{"compound": "orthorhombic Y4C5 (110)/cubic CoAl2O4 (100) contact", "method": "ML-r²SCAN+rVV10 with HSE06 band edges", "remark": "this method failed a lab check", "Ec − EF at the interface [eV]": 2.4}
{"compound": "P63/mmc Mo2GaC(0001) on Cmcm AgCuS(010)", "method": "ML-r²SCAN+rVV10 with HSE06 band edges", "remark": "this method failed a lab check", "Ec − EF at the interface [eV]": 0.5}
{"compound": "C2/m NbAs2(10-1) on R-3m NaN3(01-12)", "method": "ML-r²SCAN+rVV10 with HSE06 band edges", "remark": "this method failed a lab check", "Ec − EF at the interface [eV]": 3.5}
{"compound": "monoclinic NbAs2 (20-1)/rhombohedral BaTiO3 (11-20) contact", "method": "ML-r²SCAN+rVV10 with HSE06 band edges", "remark": "this method failed a lab check", "Ec − EF at the interface [eV]": 0.3}
{"compound": "ε-Cu15Si4 (100)/tetragonal BaAu2O4 (110) contact", "method": "ML-r²SCAN+rVV10 with HSE06 band edges", "remark": "this method failed a lab check", "Ec − EF at the interface [eV]": 1.1}
{"compound": "hexagonal La (0001)/rhombohedral LaAlO3 (10-14) contact, lattice match 2", "method": "ML-r²SCAN+rVV10 with HSE06 band edges", "remark": "this method failed a lab check", "Ec − EF at the interface [eV]": 0.8}
{"compound": "P63/mmc Ti2AlC(0001) on I4/mcm AgAuF4(100)", "method": "ML-r²SCAN+rVV10 with HSE06 band edges", "remark": "this method failed a lab check", "Ec − EF at the interface [eV]": 1.2}
{"compound": "rock-salt ThSe (100)/cubic SrTiO3 (100) contact, lattice match 2", "method": "ML-r²SCAN+rVV10 with HSE06 band edges", "remark": "this method failed a lab check", "Ec − EF at the interface [eV]": 0.1}
{"compound": "P63/mmc V2AlC(0001) on C2/c YNbO4(22-1), fit 2", "method": "ML-r²SCAN+rVV10 with HSE06 band edges", "remark": "this method failed a lab check", "Ec − EF at the interface [eV]": 0.9}
{"compound": "cubic Ir (100)/orthorhombic AlGaN2 (010) [wurtzite (10-10)] contact, lattice match 2", "method": "ML-r²SCAN+rVV10 with HSE06 band edges", "remark": "this method failed a lab check", "Ec − EF at the interface [eV]": 2.4}
{"compound": "pyrite-type PdSb2 (100)/cubic La2Hf2O7 (110) contact", "method": "ML-r²SCAN+rVV10 with HSE06 band edges", "remark": "this method failed a lab check", "Ec − EF at the interface [eV]": 2.8}
{"compound": "cubic LaSn3 (110)/hexagonal BeO (11-20) contact", "method": "ML-r²SCAN+rVV10 with HSE06 band edges", "remark": "this method failed a lab check", "Ec − EF at the interface [eV]": 4.3}
{"compound": "P63/mmc Hf(0001) on R3m InGaZnO4(11-20)", "method": "ML-r²SCAN+rVV10 with HSE06 band edges", "remark": "this method failed a lab check", "Ec − EF at the interface [eV]": -0.2}
{"compound": "tetragonal Mn3Ga (001)/monoclinic AlNbO4 (110) contact", "method": "ML-r²SCAN+rVV10 with HSE06 band edges", "remark": "this method failed a lab check", "Ec − EF at the interface [eV]": 0.9}
{"compound": "hexagonal Tm (0001)/tetragonal Bi2O2Te (101) contact", "method": "ML-r²SCAN+rVV10 with HSE06 band edges", "remark": "this method failed a lab check; 4f levels left out", "Ec − EF at the interface [eV]": -0.7}
{"compound": "hexagonal NbN (10-11)/tetragonal BiOCl (001) contact", "method": "ML-r²SCAN+rVV10 with HSE06 band edges", "remark": "this method failed a lab check", "Ec − EF at the interface [eV]": -0.3}
{"compound": "I4/mmm In(101) on F-43m YNiBi(100)", "method": "ML-r²SCAN+rVV10 with HSE06 band edges", "remark": "this method failed a lab check", "Ec − EF at the interface [eV]": 0.1}
{"compound": "I4/mmm WSi2(001) on Fm-3m LaP(100)", "method": "ML-r²SCAN+rVV10 with HSE06 band edges", "remark": "this method failed a lab check", "Ec − EF at the interface [eV]": -0.4}
{"compound": "hexagonal C (0001)/tetragonal WO3 (001) contact", "method": "ML-r²SCAN+rVV10 with HSE06 band edges", "remark": "this method failed a lab check", "Ec − EF at the interface [eV]": -0.3}
{"compound": "P6/mmm YSi2(11-20) on F-43m ScAuSn(110)", "method": "ML-r²SCAN+rVV10 with HSE06 band edges", "remark": "this method failed a lab check", "Ec − EF at the interface [eV]": 0.2}
{"compound": "Fm-3m YB12(110) on P21/m ZrS3(001)", "method": "ML-r²SCAN+rVV10 with HSE06 band edges", "remark": "this method failed a lab check", "Ec − EF at the interface [eV]": 0.2}
{"compound": "I4/m Nb5Te4(100) on R-3 MgTiO3(10-14)", "method": "ML-r²SCAN+rVV10 with HSE06 band edges", "remark": "this method failed a lab check", "Ec − EF at the interface [eV]": 0.8}
{"compound": "δ-NbN (100)/rhombohedral BaGeF6 (10-10) contact", "method": "ML-r²SCAN+rVV10 with HSE06 band edges", "remark": "this method failed a lab check", "Ec − EF at the interface [eV]": 1.1}
{"compound": "cubic LaPt2 (100)/HfO2 (001) [Pbca] contact", "method": "ML-r²SCAN+rVV10 with HSE06 band edges", "remark": "this method failed a lab check", "Ec − EF at the interface [eV]": 1.6}
{"compound": "TaN (10-10) [P-6m2]/monoclinic MgMoO4 (110) contact", "method": "ML-r²SCAN+rVV10 with HSE06 band edges", "remark": "this method failed a lab check", "Ec − EF at the interface [eV]": 1.8}
{"compound": "cubic Ir3Ge7 (110)/orthorhombic Na2S5 (011) contact", "method": "ML-r²SCAN+rVV10 with HSE06 band edges", "remark": "this method failed a lab check", "Ec − EF at the interface [eV]": 1.7}
{"compound": "Fd-3m Bi2Ir2O7(100) on P-3m1 Hf2N2S(01-11)", "method": "ML-r²SCAN+rVV10 with HSE06 band edges", "remark": "this method failed a lab check", "Ec − EF at the interface [eV]": 1.0}
{"compound": "B2 TiRe (110)/cubic RuS2 (100) contact", "method": "ML-r²SCAN+rVV10 with HSE06 band edges", "remark": "this method failed a lab check", "Ec − EF at the interface [eV]": 0.1}
{"compound": "P-3m1 Ta2C(0001) on Cc Cu2SiS3(010)", "method": "ML-r²SCAN+rVV10 with HSE06 band edges", "remark": "this method failed a lab check", "Ec − EF at the interface [eV]": 1.2}
{"compound": "P63/mmc Re(10-10) on Fd-3m La2Zr2O7(110)", "method": "ML-r²SCAN+rVV10 with HSE06 band edges", "remark": "this method failed a lab check", "Ec − EF at the interface [eV]": 1.8}
{"compound": "tetragonal Nb21S8 (110)/orthorhombic Ag2GeS3 (100) contact", "method": "ML-r²SCAN+rVV10 with HSE06 band edges", "remark": "this method failed a lab check", "Ec − EF at the interface [eV]": 0.6}
{"compound": "marcasite-type NiSb2 (110)/tetragonal Cu2HgSiTe4 (110) contact, lattice match 3", "method": "ML-r²SCAN+rVV10 with HSE06 band edges", "remark": "this method failed a lab check", "Ec − EF at the interface [eV]": 0.4}